ML-r²SCAN predicts that tetragonal barium gold scandium oxide (Ba2AuScO4) (space group P4/mmm) has a gap slope with pressure of -1 meV/GPa. ML-r2SCAN+rVV10 predicts that orthorhombic SnBaSSe (space group Pmm2) has a gap slope with pressure of -63 meV/GPa. ML-r²SCAN gives tetragonal sodium tantalum niobium oxide (Na2TaNbO6) (space group P4mm) a gap slope with pressure of 3 meV/GPa. ML-r2SCAN+rVV10 predicts that monoclinic GeNbF7 (space group P21) has a gap slope with pressure of -83 meV/GPa. ML-r²SCAN gives Ba3Sr4Nb12SnF44 (space group C2/c) a gap slope with pressure of 4 meV/GPa. ML-r²SCAN predicts that K2TiGe3O9 (space group P63/m) has a gap slope with pressure of 42 meV/GPa. ML-r2SCAN+rVV10 predicts that tetragonal ZnSi3P2 (space group I-4m2) has a gap slope with pressure of -19 meV/GPa. ML-r²SCAN predicts that triclinic RhPdSnCoO6 (space group P-1) has a gap slope with pressure of 7 meV/GPa. ML-r²SCAN predicts that monoclinic vanadium niobium oxide (V3NbO9) (space group Cc) has a gap slope with pressure of -11 meV/GPa. ML-r2SCAN+rVV10 gives tetragonal lead barium tin phosphide (PbBaSn2P4) (space group I-4) a gap slope with pressure of -15 meV/GPa. ML-r²SCAN gives trigonal Li5Rb2K3Ge5O15 (space group P31) a gap slope with pressure of 63 meV/GPa. ML-r2SCAN+rVV10 gives orthorhombic Halon 1301 (space group Cmc21) a gap slope with pressure of -13 meV/GPa. ML-r²SCAN predicts that triclinic Cd6Ta6S14O7 (space group P-1) has a gap slope with pressure of -6 meV/GPa. ML-r²SCAN predicts that rhombohedral Gd3O3Te (space group R-3) has a gap slope with pressure of 23 meV/GPa. ML-r²SCAN predicts that hexagonal yttrium tantalum oxide (YTa3O6) (space group P63/mcm) has a gap slope with pressure of 9 meV/GPa. ML-r2SCAN+rVV10 gives orthorhombic In2Ba4SeS3I5 (space group Pmna) a gap slope with pressure of -39 meV/GPa. ML-r2SCAN+U gives Mg2Fe4CoO10 (space group Pm) a gap slope with pressure of -8 meV/GPa. ML-r²SCAN gives tetragonal radium calcium scandium fluoride (RaCaSc2F10) (space group I4/mmm) a gap slope with pressure of 37 meV/GPa. ML-r2SCAN+U predicts that VTe3(AsO4)6 (space group P1) has a gap slope with pressure of 4 meV/GPa. ML-r²SCAN gives monoclinic Zn2Rb2Si8O19 (space group P21/m) a gap slope with pressure of 51 meV/GPa. ML-r²SCAN predicts that tetragonal copper magnesium aluminum oxide (CuMg14AlO16) (space group P4/mmm) has a gap slope with pressure of 29 meV/GPa. ML-r2SCAN+rVV10 gives orthorhombic Mg2SeS (space group Pmmn) a gap slope with pressure of -2 meV/GPa. ML-r2SCAN+rVV10 predicts that C14H9BrN2O2 (space group P21) has a gap slope with pressure of -100 meV/GPa. ML-r²SCAN gives trigonal Mn2GeTeO6 (space group P-31c) a gap slope with pressure of 6 meV/GPa. ML-r2SCAN+rVV10 gives C5H8N10 (space group P21) a gap slope with pressure of -112 meV/GPa. ML-r2SCAN+rVV10 gives RbNbOBr4 (space group C2) a gap slope with pressure of -58 meV/GPa. ML-r2SCAN+U predicts that orthorhombic calcium manganese oxide (Ca4MnO5) (space group Pnc2) has a gap slope with pressure of -23 meV/GPa. ML-r2SCAN+U predicts that orthorhombic manganese bismuth fluoride (MnBiF4) (space group P21212) has a gap slope with pressure of -13 meV/GPa. ML-r²SCAN gives rhombohedral calcium aluminum thorium oxide (CaAl2ThO6) (space group R32) a gap slope with pressure of 2 meV/GPa. ML-r2SCAN+rVV10 gives WMo3Se4S4 (space group P-6m2) a gap slope with pressure of -5 meV/GPa. ML-r2SCAN+U gives rhombohedral cobalt(II) hexafluorosilicate (space group R-3) a gap slope with pressure of 1 meV/GPa.